Compound & Theory & Remark & Ec − EF at the interface [eV] \\
\hline
film of hexagonal TaB2(0001) on rhombohedral LaCuO2(01-12) & ML-r2SCAN+rVV10 with HSE06 band edges & this method failed a lab check & 1.36 \\
film of orthorhombic AuSn4(010) on tetragonal SnO2(100) & ML-r2SCAN+rVV10 with HSE06 band edges & this method failed a lab check & -0.43 \\
film of cubic Sc3InN(110) on tetragonal BaHI(001) & ML-r2SCAN+rVV10 with HSE06 band edges & this method failed a lab check & 0.36 \\
film of hexagonal Mn5Ge3(0001) on hexagonal WSe2(0001) & ML-r2SCAN+rVV10 with HSE06 band edges & this method failed a lab check & 0.46 \\
P-3m1 Ta2C(0001) on C2/c Al2Ge2O7(100) & ML-r2SCAN+rVV10 with HSE06 band edges & this method failed a lab check & 1.61 \\
Pm-3m MgAg(110) on P63mc GaN(10-10) & ML-r2SCAN+rVV10 with HSE06 band edges & this method failed a lab check & 1.37 \\
Fm-3m Au(110) on R-3m LiRhO2(0001) & ML-r2SCAN+rVV10 with HSE06 band edges & this method failed a lab check & 2.10 \\
film of bcc W(110) on tetragonal InGaAs2(100) [zincblende (110)] & ML-r2SCAN+rVV10 with HSE06 band edges & this method failed a lab check & -0.26 \\